Estimates for ideal, clean interfaces

Calculations on CuZn (110) bonded to S-terminated Ti₂SC (0001) (211 MAX type) with ML-estimated r2SCAN+rVV10 (remark: this method has passed no lab check, and failed one on pairs that react) yield an ideal work of separation of 1.4 J m⁻².